Surrogate-model predictions

Within ML-predicted r2SCAN+rVV10, InN(11-20) (P6_3mc) on top of Li2S(110) (Fm-3m) is found to have a work of separation of 0.82 J/m2.
Ru7B3(0001) (P6_3mc) on top of Bi2Ir2O7(111) (Fd-3m) was studied in ML-predicted r2SCAN+rVV10, where its work of separation equals 3.35 J/m2.
Within ML-predicted r2SCAN+rVV10, MnF2(100) (P4_2/mnm) on top of MgSiN2(100) (Pna2_1) is found to have a work of separation of 1.87 J/m2.
Within ML-predicted r2SCAN+rVV10, DyH2(111) (Fm-3m) on top of Mo3Ga(111) (Pm-3n) is found to have a work of separation of 2.87 J/m2.
Be(0001) deposited on LaScO3(001) was studied in ML-predicted r2SCAN+rVV10 (remark: this method failed a lab check: a work of adhesion's change between two substrates), where its work of separation equals 1.33 J/m2.
Within ML-predicted r2SCAN+rVV10, Ni2Si(001) (Pnma) on top of BaAg2(121) (Imma) is found to have a work of separation of 2.13 J/m2.
Within ML-predicted r2SCAN+rVV10, Co(100) (Fm-3m) on top of Ir3Ge7(100) (Im-3m) is found to have a work of separation of 3.19 J/m2.
Within ML-predicted r2SCAN+rVV10, AgMg(110) deposited on Pd2Si(10−11) (remark: this method has passed no lab check, and failed one on pairs that react) is found to have a work of separation of 2.3 J/m2.